Surrogate-model predictions

At the ML-predicted hybrid DFT (HSE06) level, the (S(C) + Bi(C)) complex in carbon (space group Fd-3m, cubic) shows a binding energy (positive if they attract) (between neutral defects) of 2.62 eV.
According to ML-estimated hybrid DFT (HSE06), Cu on In's site next to S on O's site in bixbyite In2O3 (space group Ia-3) (remark: shallow levels aren't counted) has a transition level above valence band (0/-2) of 2.41 eV.
At the ML-predicted hybrid DFT (HSE06) level, the (Y(Hf) + Te(O)) complex in hafnium oxide (space group Pca21, orthorhombic) shows a binding energy (positive if they attract) (Fermi level at the conduction band's bottom) of 0.18 eV.
At the surrogate hybrid DFT (HSE06) level, the (Cl(i) + Ga(Si)) complex in diamond cubic silicon (space group Fd-3m, cubic) shows a binding energy (positive if they attract) (between neutral defects) of 1.84 eV.
According to ML-hybrid DFT (HSE06), the (P(O) + Mn(Ga)) complex in monoclinic gallium oxide (remark: shallow levels aren't counted) has a transition level below conduction band (+6/+5) of 3.68 eV.
According to estimated hybrid DFT (HSE06), the (N(i) + Ba(Zn)) complex in cubic zinc selenide (remark: shallow levels aren't counted) has a transition level above valence band (0/-1) of 1.07 eV.
According to ML-predicted hybrid DFT (HSE06), the (Si(Sn) + Mg(Sn)) complex in cassiterite (tin dioxide) has a binding energy (positive if they attract) (Mg_Sn(0) + Si_Sn(0) → Mg_Sn–Si_Sn(0)) of 0.93 eV.
According to estimated hybrid DFT (HSE06), the (N(O) + Fe(Al)) complex in alpha-alumina (space group R-3c, rhombohedral) has a binding energy (positive if they attract) (Fe_Al(0) + N_O(+2) → Fe_Al–N_O(+2)) of 0.81 eV.